## iridium containing dissolved yttrium at 600 kelvin
ML-r2SCAN meta-GGA results
free energy of segregation to grain boundaries: -1.48 eV

## copper containing dissolved indium at 750 kelvin
ML-r2SCAN meta-GGA results
free energy of segregation to grain boundaries: -0.55 eV

## copper containing dissolved thallium at 500 kelvin
ML-r2SCAN meta-GGA results
free energy of segregation to grain boundaries: -0.75 eV

## copper containing dissolved fluorine at 500 kelvin
ML-r2SCAN meta-GGA results
free energy of segregation to grain boundaries: -0.97 eV

## nickel containing dissolved gold at 750 kelvin
ML-r2SCAN meta-GGA results
free energy of segregation to grain boundaries: -0.60 eV

## platinum containing dissolved titanium at 550 kelvin
ML-r2SCAN meta-GGA results
free energy of segregation to grain boundaries: 0.01 eV

## ruthenium containing dissolved nickel at 850 kelvin
ML-r2SCAN meta-GGA results
free energy of segregation to grain boundaries: -0.38 eV

## aluminum containing dissolved ruthenium at 800 kelvin
ML-r2SCAN meta-GGA results
free energy of segregation to grain boundaries: -0.47 eV

## nickel containing dissolved hafnium at 600 kelvin
ML-r2SCAN meta-GGA results
free energy of segregation to grain boundaries: -0.90 eV

## copper containing dissolved bismuth at 850 kelvin
ML-r2SCAN meta-GGA results
free energy of segregation to grain boundaries: -1.01 eV

## Pd in Ir at 900 K
ML-r2SCAN meta-GGA results
free energy of segregation to grain boundaries: -0.33 eV

## silver containing dissolved zirconium at 600 kelvin
ML-r2SCAN meta-GGA results
free energy of segregation to grain boundaries: -0.14 eV